Estimated by a model fitted to DFT

Q: What does surrogate r2SCAN+rVV10 give for Cu₃Au(111) on top of LaAlO₃(101̄4) (rhombohedral perovskite type) (remark: this method failed a lab check: a work of adhesion's change between two substrates)?
A: The ideal work of separation is 1.08 J/m^2.

Task: estimate the surrogate r2SCAN+rVV10 result for a film of orthorhombic Cu₃AsS₄(110) on rhombohedral CuAlO₂(011̄2).
Answer: ideal work of separation 0.42 J/m^2

Q: What does surrogate r2SCAN+rVV10 give for a film of cubic ZrRu(111) on orthorhombic BaCl₂(001) (remark: this method failed a lab check: work of separation)?
A: The ideal work of separation is 1.12 J/m^2.

Task: estimate the surrogate r2SCAN+rVV10 result for a film of L12 ThRh₃(111) on NaCl-type PaN(111).
Answer: ideal work of separation 4.66 J/m^2

Q: What does surrogate r2SCAN+rVV10 give for a film of C49 ZrSi₂(021) on tetragonal TiAl(001)?
A: The ideal work of separation is 3.9 J/m^2.

Q: What does surrogate r2SCAN+rVV10 give for Fm-3m PbS(100) on Immm K2PtS2(011)?
A: The ideal work of separation is 0.4 J/m^2.

Q: What does surrogate r2SCAN+rVV10 give for a film of face-centered cubic Au(100) on delafossite PtCoO₂(0001)?
A: The ideal work of separation is 4.01 J/m^2.

Task: estimate the surrogate r2SCAN+rVV10 result for Fm-3m Pd(111) on Pm-3m Ti3AlN(111).
Answer: ideal work of separation 5.28 J/m^2

Q: What does surrogate r2SCAN+rVV10 give for AgMg(110) on top of LaScO₃(001) (orthorhombic perovskite type) (remark: this method failed a lab check: a work of adhesion's change between two substrates)?
A: The ideal work of separation is 1.33 J/m^2.

Task: estimate the surrogate r2SCAN+rVV10 result for Fd-3m ZnGa2O4(100) on F-43m InAs(110).
Answer: ideal work of separation 1.11 J/m^2

Task: estimate the surrogate r2SCAN+rVV10 result for a film of hexagonal Nb₂AlC(0001) on cubic Si(100) (remark: this method failed a lab check: work of separation).
Answer: ideal work of separation 3.94 J/m^2

Q: What does surrogate r2SCAN+rVV10 give for Fm-3m Ni(111) on F-43m InAs(110) (remark: this method failed a lab check: work of separation)?
A: The ideal work of separation is 2.06 J/m^2.

Task: estimate the surrogate r2SCAN+rVV10 result for a film of rhombohedral MgAl₂Se₄(0001) on tetragonal Bi₂O₂Se(101).
Answer: ideal work of separation 0.27 J/m^2

Task: estimate the surrogate r2SCAN+rVV10 result for a film of hexagonal Be(0001) on tetragonal TiH₂(112).
Answer: ideal work of separation 2.46 J/m^2

Q: What does surrogate r2SCAN+rVV10 give for Pmmn Cu3Al(021) on R-3c Ga2O3(0001) (remark: this method failed a lab check: work of separation)?
A: The ideal work of separation is 1.91 J/m^2.

Q: What does surrogate r2SCAN+rVV10 give for a film of orthorhombic SrCaSn(100) on tetragonal InGaSb₂(100) [zincblende (110)]?
A: The ideal work of separation is 0.99 J/m^2.